# Output of a DFT surrogate for known or invented materials (not calculations)

According to ML-r2SCAN with HSE06 band edges, the NbCo₂Ga/AlSb (110) contact (remark: this method failed a lab check) has an n-type SBH of 0.83 eV.
According to ML-r2SCAN with HSE06 band edges, the ScB₂/O-terminated diamond (100) contact (remark: this method failed a lab check) has an n-type SBH of 3.62 eV.
At the ML-r2SCAN with HSE06 band edges level, PtSn2 on diamond(110) (remark: this method failed a lab check) shows an n-type SBH of 4.11 eV.
At the ML-r2SCAN with HSE06 band edges level, the ScIn₃/Si (110) contact (remark: this method failed a lab check) shows an n-type SBH of 0.41 eV.
At the ML-r2SCAN with HSE06 band edges level, the ZrAl₃/4H-SiC (000-1) contact (remark: this method failed a lab check) shows an n-type SBH of 2.33 eV.
At the ML-r2SCAN with HSE06 band edges level, the Hf₃Ge₂/3C-SiC (110) contact (remark: this method failed a lab check) shows an n-type SBH of 0.49 eV.
At the ML-r2SCAN with HSE06 band edges level, the TiB/CdS (0001) contact (remark: this method failed a lab check) shows an n-type SBH of -0.26 eV.
According to ML-r2SCAN with HSE06 band edges, the ZrW₂/CdSe (0001) contact (remark: this method failed a lab check) has an n-type SBH of -0.55 eV.
At the ML-r2SCAN with HSE06 band edges level, the VIr/Si (110) contact (remark: this method failed a lab check) shows an n-type SBH of 0.61 eV.
According to ML-r2SCAN with HSE06 band edges, the Ni₅Ga₃/4H-SiC (000-1) contact (remark: this method failed a lab check) has an n-type SBH of 1.20 eV.
According to ML-r2SCAN with HSE06 band edges, the Ta₅Sb₄/CdSe (10-10) contact (remark: this method failed a lab check) has an n-type SBH of 0.00 eV.
According to ML-r2SCAN with HSE06 band edges, the Be₂Fe/6H-SiC (000-1) contact (remark: this method failed a lab check) has an n-type SBH of 1.13 eV.
At the ML-r2SCAN with HSE06 band edges level, the LaSe/InGaP₂ (001) contact (remark: this method failed a lab check) shows an n-type SBH of 0.89 eV.
At the ML-r2SCAN with HSE06 band edges level, Zr2Rh on AlGaSb2(001) (remark: this method failed a lab check) shows an n-type SBH of 0.40 eV.
At the ML-r2SCAN with HSE06 band edges level, the Zr₂Si/c-BN (001) contact (remark: this method failed a lab check) shows an n-type SBH of 3.26 eV.
According to ML-r2SCAN with HSE06 band edges, the LaRh₂/3C-SiC (100) contact (remark: this method failed a lab check) has an n-type SBH of 0.70 eV.
According to ML-r2SCAN with HSE06 band edges, AuIn2 on CdTe(110) (remark: this method failed a lab check) has an n-type SBH of 0.25 eV.
According to ML-r2SCAN with HSE06 band edges, the K/c-BN (001) contact (remark: this method failed a lab check) has an n-type SBH of 2.54 eV.
According to ML-r2SCAN with HSE06 band edges, the NbGa₃/Ge (100) contact (remark: this method failed a lab check) has an n-type SBH of 0.54 eV.
At the ML-r2SCAN with HSE06 band edges level, the Hf₂Ni/Cd₂SeTe (110) contact (remark: this method failed a lab check) shows an n-type SBH of -0.34 eV.
According to ML-r2SCAN with HSE06 band edges, the Hf₅Si₃/Si (100) contact, with B segregation (remark: this method failed a lab check) has an n-type SBH of 0.30 eV.
At the ML-r2SCAN with HSE06 band edges level, Cr3Si on c-BN(001) (remark: this method failed a lab check) shows an n-type SBH of 3.26 eV.
At the ML-r2SCAN with HSE06 band edges level, ZrPd3 on c-BN(001) (remark: this method failed a lab check) shows an n-type SBH of 3.41 eV.
According to ML-r2SCAN with HSE06 band edges, the YNi₃/Si (110) contact (remark: this method failed a lab check) has an n-type SBH of 0.42 eV.